Compound	Method	Remark	Formation energy [eV/atom]
a-Ag21Se79	ML-r2SCAN+rVV10	a learned potential made the glass	0.06
amorphous Ta51Ni44Ti5 oxide	ML-r2SCAN+rVV10	a learned potential made the glass	-2.65
amorphous 70.7ZrO2-10.5Al2O3-18.8HfO2 (mol%)	ML-r2SCAN+rVV10	a learned potential made the glass	-3.60
amorphous 43.1Y2O3-29.3Al2O3-27.6SiO2 (mol%)	ML-r2SCAN+rVV10	a learned potential made the glass	-3.53
amorphous S52Hf32In16 oxide	ML-r2SCAN+rVV10	a learned potential made the glass	-2.48
amorphous 90.1BaO-9.9La2O3 (mol%)	ML-r2SCAN+rVV10	a learned potential made the glass	-2.94
amorphous 43PbO-43TeO2-14BaO (mol%)	ML-r2SCAN+rVV10	a learned potential made the glass	-1.45
amorphous W83Ta10Ti7 oxide	ML-r2SCAN+rVV10	a learned potential made the glass	-2.34
a-Sr44H31N25 (ρ = 2.272 g/cm³)	ML-r2SCAN+rVV10	a learned potential made the glass	-0.82
amorphous 54.9HfO2-30.9SiO2-14.3Al2O3 (mol%)	ML-r2SCAN+rVV10	a learned potential made the glass	-3.38
amorphous Mo60Sc31La9 oxide	ML-r2SCAN+rVV10	a learned potential made the glass	-2.84
amorphous 36.5Al2O3-22.2In2O3-41.3ZnO (mol%)	ML-r2SCAN+rVV10	a learned potential made the glass	-2.40